Properties predicted by machine learning for known or invented materials

With ML-r²SCAN, we obtain for Na2CuSbS4 in I-4 an ε∞ (r2SCAN) of 5.74.
Calculations on Fr2Pb4Cl5F5 in I4/mcm with ML-r²SCAN and r²SCAN+rVV10 yield an ion-clamped dielectric constant of 3.59.
Calculations on BaNiPd2O6 in C2/c with ML-HSE06, on the structure from r²SCAN+U yield an ion-clamped dielectric constant of 5.58.
Calculations on NaYCl4 in P2/c with ML-r²SCAN and r²SCAN+rVV10 yield an ion-clamped dielectric constant of 2.74.
With ML-HSE06, we obtain for HgSe in F-43m an ion-clamped dielectric constant of 10.9.
With ML-r²SCAN+U and HSE06, we obtain for MgMn3O7 in R-3 an ion-clamped dielectric constant of 5.20.
Calculations on Na4Ac3NpBeS9 in Cc with ML-HSE06, on the structure from r²SCAN+rVV10 yield a high-frequency dielectric constant (HSE06) of 4.87.
With ML-HSEsol, we obtain for GaSeI7 in Pc an ion-clamped dielectric constant of 5.20.